Estimated by a model fitted to DFT

1. rutile GeO2, Ti–K defect pair (Ti_Ge–K_i): ML-HSE06 E_bind (isolated defects minus complex) for Fermi energy at the conduction band edge 0.13 eV
2. fluorite-type NiSi2, vacancy-mediated In diffusion on the Si sublattice: ML-estimated r2SCAN migration barrier 1.98 eV
3. 4H-CSi, C–Ni defect pair (C_i–Ni_i): surrogate HSE06 E_bind (isolated defects minus complex) for (C_i-Ni_i) (q = -1) formed from C_i (q = -1) + Ni_i (q = 0) 1.59 eV
4. low quartz (O2Si), Y–F defect pair (Y_Si–F_i): ML-estimated HSE06 (remark: shallow levels aren't counted) E(+/0) - E_VBM 0.98 eV
5. hexagonal La2O3, vacancy-mediated Ag diffusion on the La sublattice, q=-4: ML-r2SCAN migration barrier 1.52 eV
6. bixbyite In2O3 [Ia-3], Ca on In's site next to W on In's site: surrogate HSE06 E_bind (isolated defects minus complex) for neutral pair from neutral constituents 3.34 eV
7. C [Fd-3m], S–Li defect pair (S_C–Li_i): surrogate HSE06 E_bind (isolated defects minus complex) for (S_C-Li_i) (q = 0) formed from S_C (q = 0) + Li_i (q = 0) 2.78 eV
8. monoclinic HfO2 [P21/c], Lu on Hf's site next to Mn on Hf's site: surrogate HSE06 E_bind (isolated defects minus complex) for (Lu_Hf-Mn_Hf) (q = 0) formed from Lu_Hf (q = -1) + Mn_Hf (q = +1) 0.41 eV